Machine-learning estimates, not calculations

{"formula": "tetragonal Fe₂B(001)/orthorhombic WP₂(010) interface", "xc": "estimated r²SCAN+rVV10", "W_sep [J/m2]": 2.9}
{"formula": "Pca21 HfO2(100) on I4/mcm Ba3SiO5(001)", "xc": "estimated r²SCAN+rVV10", "W_sep [J/m2]": 1.4}